# Properties predicted by machine learning for real and hypothetical materials

Sr$_2$Hf$_7$O$_{16}$ (strontium hafnium oxide) [R$\bar{3}$], (21$\bar{3}$0) slab, from the bulk band edges
functional: ML-DFT-r2SCAN
electron affinity χ: 1.74 eV

La$_3$(TeO$_6$)(AlO$_3$) [P6$_3$]
functional: ML-DFT-r2SCAN
C33: 206 GPa

Al4Zn6Si5O22 [Fd-3m], O vacancy
functional: ML-DD-RSH-CAM
remark: further charges may be stable
trap depth E$_c$ − E$_t$ (0/−1): 0.65 eV

Nb$_3$Bi$_3$Te$_2$O$_{18}$ [Pna2$_1$]
functional: ML-r2SCAN shifted to the HSE06 gap
Abbe no.: 24.3

C16H28Mg3As2O24 [P-1]
functional: ML-r2SCAN+rVV10
glass limit of κ$_{lat}$: 1.45 W/mK

cubic indium arsenide (110)/rhombohedral Ga$_7$Te$_{10}$(01$\bar{1}$2) junction
functional: ML-r2SCAN+rVV10
dipole-induced potential shift at the interface: -0.33 eV

AuMgPdSn2 [P4/nmm]
functional: ML-DFT-r2SCAN
C12: 69 GPa

Mg$_7$MnO$_{16}$ (magnesium manganese oxide) [Pa$\bar{3}$]
functional: ML-GW (G0W0@r2SCAN)
estimated direct gap E$_g$,dir with spin-orbit coupling included: 5.22 eV

AcYTe3 [Cmcm]
functional: ML-r2SCAN+rVV10
lattice vibrational free energy at 600 K: -242 meV per atom

Mg$_8$Mn$_3$Cr$_4$NiO$_{24}$ [R$\bar{3}$]
functional: ML-r2SCAN+U
bandgap pressure coefficient α$_P$: 1 meV/GPa

Rb$_2$Sc$_2$B$_2$TeO$_{10}$ [P2$_1$/c]
functional: ML-DFT-r2SCAN
estimated direct band gap: 3.91 eV

Fe2Si15Ge2W [Cmcm]
functional: ML-DFT-r2SCAN
C13: 71 GPa

RbCo2F7 [C2/c]
functional: ML-r2SCAN with spin–orbit coupling
valence-band spin splitting Δ$_v$: 0.00 meV

KAu$_3$GeS$_4$ [P2$_1$2$_1$2$_1$]
functional: ML-DFT-r2SCAN
mean atomic volume: 25.6 A^3/atom

intermetallic CaTa$_2$Mn$_{20}$ [Fd$\bar{3}$m]
functional: ML-DFT-r2SCAN
remark: probably metallic, and in good metals electrons carry most of the heat
glass limit of κ$_{lat}$: 1.06 W/mK

ScBa$_2$O$_2$ (scandium barium oxide) [C2/m]
functional: ML-DFT-r2SCAN
Im ε$_{inter}$ at ħω = 3 eV: 2.31